Estimates, from a fitted model

# ML-estimated formation enthalpy [eV per atom]; ML-estimated volume per atom [Å³]; ML-estimated θ_D [K]
BrCsF$_{2}$: -1.86, 24.4, 142
LiS$_{2}$: -0.75, 17.83, 381
As$_{3}$Gd$_{4}$: -1.45, 25.4, 238
Ca$_{0.9}$Sr$_{0.1}$H$_{2}$: -0.62, 12.58, 519
cesium tetrachloromanganate(II) (Cs$_{2}$MnCl$_{4}$): -2.06, 32.2, 171
O$_{16}$Pb$_{2}$Te$_{5}$Yb$_{2}$: -1.77, 15.31, 271
CuI$_{3}$K: -0.83, 36.7, 116
Br2O3: -0.04, 17.89, 188
K$_{2}$Sr$_{2}$Te$_{3}$: -1.60, 39.1, 171
Fm-3m K2AgO6: -0.77, 15.39, 247
niobium(III) oxide (Nb$_{2}$O$_{3}$): -2.56, 12.10, 504
Ga$_{7}$K$_{2}$: -0.21, 23.5, 269
FeBrO: -1.25, 18.41, 234
MgP: -0.68, 19.67, 462
SmCo₀.₉₂Zn₀.₀₈O₃: -2.61, 10.69, 457
AlCu$_{3}$Se$_{4}$: -0.48, 20.9, 233